formula  space group  method  lowest plasmon energy [eV]
La2HgP  Amm2  ML-r2SCAN+rVV10  12.1
Rh2Si  Fm-3m  ML-r2SCAN meta-GGA  20.2
Sc2PtP  Amm2  ML-r2SCAN meta-GGA  16.0
Zr4Co2In4Ga  P2/m  ML-r2SCAN meta-GGA  14.3
La4Si3  Cm  ML-r2SCAN+rVV10  12.6
Al2Ge  P2_1/m  ML-r2SCAN meta-GGA  16.5
AlZn4In3Sn4Bi10  Amm2  ML-r2SCAN+rVV10  13.0
MgCu2Sn  Cmcm  ML-r2SCAN meta-GGA  13.7